These calculated values have been blurred a little, so none is exact.

The approximate HSE06 + SOC electron barrier from Al0.125Ga0.875N into GaN for AlxGa1−xN (x = 0.125)/GaN, pseudomorphic on Mg0.0625Zn0.9375O(0001) is -0.4 eV.
Entry for ScRh on InGaP2(110) (remark: this method failed its lab check): approximate r2SCAN with HSE06 band edges p-SBH = about 0.67 eV.
Approximate r²SCAN bulk-to-interface segregation energy ΔE_seg (GaAs bulk reference) for tellurium sitting on arsenic or phosphorus sites where the In0.5Ga0.5P layer meets the underlying GaAs(001) (impurity sheet density 1.56×10¹⁴ cm⁻²): about 0.00 eV.
Method: approximate HSE; property: highest transition state energy for dopant hopping; structure: V_O-mediated N_O diffusion in rutile tin dioxide (1+ charge state); value: about 1.62 eV.
For Ge on (110) Si with Ga substitution for either Ge or Si at the interface (impurity sheet density 1.59×10¹⁴ cm⁻²), approximate r²SCAN gives the site energy when replacing a host atom in the second germanium atomic layer, with the main interface site taken as zero as 0.01 eV.
For Sb in W at 400 K, approximate r²SCAN gives the segregation energy at the most favorable site as -2.2 eV.
Note on ZrNi2Ga deposited on 6H-SiC(0001) (remark: this method failed its lab check): p-SBH with approximate r2SCAN with HSE06 band edges is 1.6 eV.
For the bulk-to-interface segregation energy ΔE_seg (AlN bulk reference) of H_i at the AlN/GaN(0001) heterointerface (impurity sheet density 2.85×10¹⁴ cm⁻²), approximate HSE yields 0.0 eV.
Approximate r²SCAN segregation energy at the most favorable site for Cr in Ti at 450 K: -0.60 eV.
Note that the approximate HSE06 + SOC shift in the Schottky barrier for electrons for the As-doped a-Pt0.50Si0.50/Si contact (sample 1, dopant on Si site 1 in plane 1, with 4 Si neighbors) is -0.41 eV.
Evaluating the metastable (−6/−5) CTL below the CBM for the Ta–C complex (Ta_Hf–C_O) in ferroelectric orthorhombic hafnium oxide (remark: some electrons of C_O–Ta_Hf(-5) may be the host's own; C_O–Ta_Hf(-5) may not be converged) with approximate HSE gives -0.2 eV.
